Surrogate-model predictions for materials that may not exist (not simulated directly).

| formula | method | remark | energy of formation ΔE_f [eV atom⁻¹] |
|---|---|---|---|
| Ti62Zr15Si23 glass | ML-DFT-r2SCAN | a learned potential made the glass | -0.33 |
| Mo59Sr41 glass (mass density 2.741 g cm⁻³) | ML-r2SCAN+rVV10 | a learned potential made the glass | 0.39 |
| amorphous (SiO2)0.925(P2O5)0.059(Al2O3)0.016 | ML-r2SCAN+rVV10 | a learned potential made the glass | -2.89 |
| amorphous K30Al31Ba29Ca10 oxide | ML-r2SCAN+rVV10 | a learned potential made the glass | -2.84 |
| amorphous (ZrO2)0.561(Ta2O5)0.22(TiO2)0.122(HfO2)0.098 | ML-r2SCAN+rVV10 | a learned potential made the glass | -3.39 |
| amorphous (SiO2)0.833(ZrO2)0.125(B2O3)0.042 | ML-r2SCAN+rVV10 | a learned potential made the glass | -3.01 |
| amorphous B71N19H10 at 2.469 g/cm³ | ML-r2SCAN+rVV10 | a learned potential made the glass | -0.20 |
| amorphous (HfO2)0.52(SnO2)0.48 | ML-r2SCAN+rVV10 | a learned potential made the glass | -2.75 |
| amorphous (Al2O3)0.852(SnO2)0.148 | ML-r2SCAN+rVV10 | a learned potential made the glass | -3.05 |
| amorphous Ge47C25N9H19 (at.%, mass density 1.934 g cm⁻³) | ML-r2SCAN+rVV10 | a learned potential made the glass | 0.21 |
| amorphous N92Si8 oxide | ML-r2SCAN+rVV10 | a learned potential made the glass | -1.15 |
| amorphous Ti67Y10Zr9N14 (mass density 2.898 g cm⁻³) | ML-r2SCAN+rVV10 | a learned potential made the glass | -0.19 |
| amorphous (Nb2O5)0.724(TiO2)0.276 | ML-r2SCAN+rVV10 | a learned potential made the glass | -2.90 |
| amorphous Al69La31 oxynitride with 27% N | ML-r2SCAN+rVV10 | a learned potential made the glass | -2.83 |
| amorphous B0.81Si0.1Sr0.09O0.646N0.573 | ML-r2SCAN+rVV10 | a learned potential made the glass | -1.82 |
| amorphous (TiO2)0.64(GeO2)0.19(WO3)0.17 | ML-r2SCAN+rVV10 | a learned potential made the glass | -2.76 |
| amorphous (Ga2O3)0.524(HfO2)0.413(Al2O3)0.063 | ML-r2SCAN+rVV10 | a learned potential made the glass | -2.59 |
| amorphous (In2O3)0.718(Ga2O3)0.1(GeO2)0.182 | ML-r2SCAN+rVV10 | a learned potential made the glass | -1.80 |
| amorphous As4Te75Se21 | ML-r2SCAN+rVV10 | a learned potential made the glass | 0.11 |
| amorphous (SiO2)0.76(WO3)0.24 | ML-r2SCAN+rVV10 | a learned potential made the glass | -2.71 |
| amorphous Si46As21Se33 | ML-r2SCAN+rVV10 | a learned potential made the glass | -0.12 |
| Zr45Mo40Co15 glass | ML-DFT-r2SCAN | a learned potential made the glass | 0.12 |
| amorphous Si0.69Mg0.31O0.432N0.839 | ML-r2SCAN+rVV10 | a learned potential made the glass | -1.72 |
| amorphous Zr62Ga31Ge7 oxide | ML-r2SCAN+rVV10 | a learned potential made the glass | -3.07 |
| amorphous (SnO2)0.53(ZnO)0.47 | ML-r2SCAN+rVV10 | a learned potential made the glass | -1.69 |
| amorphous Mo40B43Ti17 | ML-DFT-r2SCAN | a learned potential made the glass | -0.27 |
| amorphous Al17Ag19Ti26Se38 | ML-r2SCAN+rVV10 | a learned potential made the glass | -0.58 |
| Fe64In19B17 glass | ML-DFT-r2SCAN | a learned potential made the glass | 0.17 |
| amorphous Ag5Sb28Se67 | ML-r2SCAN+rVV10 | a learned potential made the glass | -0.09 |
| amorphous Si0.93Al0.07O1.503N0.308 | ML-r2SCAN+rVV10 | a learned potential made the glass | -2.58 |
| amorphous Ta0.66Te0.34O1.07N0.84 | ML-r2SCAN+rVV10 | a learned potential made the glass | -1.82 |
| amorphous La0.6Al0.4O0.644N0.571 | ML-r2SCAN+rVV10 | a learned potential made the glass | -2.50 |